monoclinic Au7CaSi3Ti (Cm); ML-r2SCAN; plasma frequency: 3.07 eV